Estimated by a model fitted to DFT

According to ML-r²SCAN+rVV10, a R3c Ag3AsSe3(11-20)/Cmc21 Y3GaO6(110) junction has a work of separation per unit area of 0.64 J m⁻². At the ML-r²SCAN+rVV10 level, the K(110)–Bi2O3(010) interface (remark: this method failed a lab check: a work of adhesion's change between two substrates) shows an interface separation energy of 0.7 J m⁻². At the ML-r²SCAN+rVV10 level, a Fd-3m ZrW2(111)/Pbcn Mo2C(010) junction shows a work of separation per unit area of 5.42 J m⁻². According to ML-r²SCAN+rVV10, a Pm-3m Ti3AlN(110)/Fd-3m ZnGa2O4(110) junction (remark: this method failed a lab check: work of separation) has a work of separation per unit area of 3.47 J m⁻². According to ML-r²SCAN+rVV10, a Pnma Co2Si(001)/Im-3m Cs(110) junction has a work of separation per unit area of 1.01 J m⁻². According to ML-r²SCAN+rVV10, a P63/mmc PdTe(10-11)/Cmm2 V2MoO8(010) junction (remark: this method failed a lab check: work of separation) has a work of separation per unit area of 0.66 J m⁻². At the ML-r²SCAN+rVV10 level, Ia-3 Ho2O3(110) on P63/mmc MoSe2(0001) shows a work of separation per unit area of 0.44 J m⁻². At the ML-r²SCAN+rVV10 level, Cmcm BaPd(010) on I4/mmm Rb2CaH4(001) (remark: this method failed a lab check: work of separation) shows a work of separation per unit area of 0.57 J m⁻². At the ML-r²SCAN+rVV10 level, a Pm-3m LuPd(100)/Fd-3m LaRu2(100) junction shows a work of separation per unit area of 3.32 J m⁻². According to ML-r²SCAN+rVV10, an Immm Nb3B4(101)/Fd-3m Ge(111) junction (remark: this method failed a lab check: work of separation) has a work of separation per unit area of 2.92 J m⁻². At the ML-r²SCAN+rVV10 level, the Zr(0001)–Ti-terminated Ti2GaC(0001) interface (remark: this method has passed no lab check, and failed one on pairs that react) shows an interface separation energy of 4.07 J m⁻². At the ML-r²SCAN+rVV10 level, Fm-3m Th(100) on I41/a ZrGeO4(001) (remark: this method failed a lab check: work of separation) shows a work of separation per unit area of 3.21 J m⁻². According to ML-r²SCAN+rVV10, a Fd-3m MgCu2(100)/Im-3m Cr(110) junction has a work of separation per unit area of 3.23 J m⁻². At the ML-r²SCAN+rVV10 level, Fm-3m NaI(100) on Fm-3m Xe(100) shows a work of separation per unit area of 0.14 J m⁻². According to ML-r²SCAN+rVV10, a Cmcm Fe3Al2Si4(010)/P-62m Pd2Si(10-10) junction has a work of separation per unit area of 3.51 J m⁻². According to ML-r²SCAN+rVV10, an Im-3m Ta(110)/R-3c AlF3(10-11) junction (remark: this method failed a lab check: work of separation) has a work of separation per unit area of 1.18 J m⁻². At the ML-r²SCAN+rVV10 level, a P63/mmc Ti2InN(10-10)/R-3m PdCoO2(01-12) junction shows a work of separation per unit area of 2.18 J m⁻². At the ML-r²SCAN+rVV10 level, a P-62m Pd2Ge(11-21)/I-42d AgAlTe2(110) junction (remark: this method failed a lab check: work of separation) shows a work of separation per unit area of 1.11 J m⁻². According to ML-r²SCAN+rVV10, a Fm-3m Th(110)/Fm-3m Ir(111) junction has a work of separation per unit area of 4.71 J m⁻². At the ML-r²SCAN+rVV10 level, Re(0001) on PtSi(210) (MnP structure) (remark: this method has passed no lab check, and failed one on pairs that react) shows an interface separation energy of 3.31 J m⁻². According to ML-r²SCAN+rVV10, a Pnma Cr3C(010)/P63/mmc Sr(10-11) junction has a work of separation per unit area of 2.3 J m⁻². According to ML-r²SCAN+rVV10, Sn(100) on Si2N2O(110) (sinoite structure) (remark: this method failed its lab check) has an interface separation energy of 1.08 J m⁻². At the ML-r²SCAN+rVV10 level, P-31m CaSb2O6(10-11) on P-3m1 Sm2O2S(0001) shows a work of separation per unit area of 1.64 J m⁻². At the ML-r²SCAN+rVV10 level, an Im-3m Ir3Ge7(110)/Cmcm BaPd(010) junction shows a work of separation per unit area of 1.83 J m⁻². At the ML-r²SCAN+rVV10 level, Cd(0001) on C-ended W2C(110) (ζ-Fe2N structure) (remark: this method has passed no lab check, and failed one on pairs that react) shows an interface separation energy of 1.69 J m⁻². According to ML-r²SCAN+rVV10, a Pnnm Pd2B(101)/Cmcm YGe(001) junction has a work of separation per unit area of 2.49 J m⁻². According to ML-r²SCAN+rVV10, a F-43m InP(110)/F-43m TaRuSb(110) junction has a work of separation per unit area of 2.33 J m⁻². According to ML-r²SCAN+rVV10, a Pm-3m PdCu3(110)/P63/mmc Ti(10-11) junction has a work of separation per unit area of 4.53 J m⁻². At the ML-r²SCAN+rVV10 level, a P21/c SrBiO3(010)/F-43m SiC(110) junction shows a work of separation per unit area of 2.85 J m⁻². According to ML-r²SCAN+rVV10, a P6/mmm LaZn5(11-21)/Pm-3m HoHg(111) junction has a work of separation per unit area of 2.35 J m⁻². At the ML-r²SCAN+rVV10 level, a Pm-3m YZn(111)/Pm-3m SrTl(111) junction shows a work of separation per unit area of 1.76 J m⁻². According to ML-r²SCAN+rVV10, a P4/mbm Mo3B2(110)/R-3m KHoS2(10-14) junction (remark: this method failed a lab check: work of separation) has a work of separation per unit area of 1.76 J m⁻².